All values below are estimates from a machine-learned model of what the named method would give, not calculations or measurements. Some random noise has been added.

Density functional theory with surrogate HSE06 puts the binding energy (neutral defects, positive = bound) for the Be-Te pair (Be_C–Te_C) in cubic diamond (C) at about 7.8 eV.
For a complex of Ta in an interstitial position and In on a lattice site in α-Ge, the binding energy E_b (positive = bound) for neutral pair from neutral constituents at the surrogate HSE06 level of theory is about 1.5 eV.
For Cu on Si's site next to interstitial W in zinc-blende SiGe (F-43m, an ordered alloy), we find the surrogate HSE06 pair binding energy for neutral defects (energy cost of separating the pair) to be 1.93 eV.
Our surrogate HSE06 estimate of the interstitial detachment energy (cost of moving the added interstitial far from the cluster, all species neutral) for one Al atom in an interstitial position trapped by a vacancy whose nearest neighbours include one Be in diamond cubic Si (Fd-3m) is 5.3 eV.
Method: surrogate HSE06; property: binding energy for neutral defects (> 0 is attractive); structure: As_O-S_O in B1 magnesium oxide; value: 0.09 eV.
In surrogate r²SCAN, the segregation energy (best interface site versus semiconductor bulk, negative values favour pile-up) associated with an interface between LaSi₂ and SiGe (001) containing Sb occupying one Si site (remark: an idealized interface) is about -2.01 eV.
In the surrogate HSE06 description of the (Si_O + Sb_O) complex in rhombohedral perovskite LaAlO3, the pair binding energy for neutral defects (> 0 is attractive) is 1.9 eV.
In surrogate r2SCAN+rVV10, the relaxed adhesion energy (work per area to split the interface, minimized over which surface keeps the impurity) associated with an overlayer of Sn (100) on ZrSiO₄ (101) with F at a coverage of 1/2 ML at the buried interface (remark: this method failed a lab check: a work of adhesion's change between two substrates) is 1.68 J/m².
Note that the surrogate HSE06 binding energy of the complex (> 0 is attractive) for neutral defects for the W–N complex (W_{Ge}–N_{i}) in α-Ge is 2.9 eV.
